Note: every value here is a machine-learned estimate of the named method's result; none was calculated or measured. Some random noise has been added.

With the ML-predicted r2SCAN functional, the interface segregation energy for Bi on the Ge sublattice placed at the CaSi-on-Ge(001) interface (remark: an idealized interface) works out to -1.47 eV.
The short answer is that the ML-predicted r2SCAN interface segregation energy for an interface between ZrGe and Si(111) containing one Ta atom in an interstitial position (remark: an idealized interface) is -1.70 eV.
[ML-predicted r2SCAN] The interface segregation energy for an interface between Au and Si(001) containing a single F interstitial (remark: an idealized interface) is -0.5 eV.
Result for Ge at a site normally held by Si at the interface between Sc5Sn3 and Si(001) (remark: an idealized interface), ML-predicted r2SCAN level, interfacial dopant segregation energy: -0.2 eV.
For the Ir/Si(111) heterointerface hosting an interstitial Cr atom (remark: an idealized interface), the ML-predicted r2SCAN segregation energy (minimum dopant energy over interface sites minus its energy within the semiconductor) is -1.49 eV.
The value we adopt for the ML-predicted r2SCAN segregation energy (negative when the best interface site is more stable than a site inside the semiconductor) of a single Hf interstitial where NiZn (relaxed from COD 1538139) meets Si(001) (remark: an idealized interface) is -3.21 eV.
The value we adopt for the ML-predicted r2SCAN solute segregation energy (energy with the dopant at its preferred interface site less that with it in the semiconductor) of substitutional Se on the Si site placed at the Mo (bcc)-on-Si(111) interface (remark: an idealized interface) is about -2.3 eV.
The predicted segregation energy per atom (most stable interface position minus a position inside the semiconductor) for interstitial Cu at the VSi2/Si(110) interface (remark: an idealized interface), using ML-predicted r2SCAN, is -1.72 eV.
[ML-predicted r2SCAN] The segregation energy per atom (most stable interface position minus a position inside the semiconductor) for the amorphous Al0.6Nd0.4O1.5/Si(001) interface with the Ag interstitial (remark: an idealized interface; a learned potential made the glass) is -0.8 eV.
System: interstitial Fe at the interface between HfSi (FeB type) and Ge(110) (remark: an idealized interface); functional: ML-predicted r2SCAN; segregation energy: -3.3 eV.
ML-predicted r2SCAN puts the dopant segregation energy (best interface site relative to the semiconductor interior, negative if the interface is preferred) for the C-on-Si substitution at the interface of SiGe(001) with an overlayer of Sc (hcp) (remark: an idealized interface) at -1.7 eV.
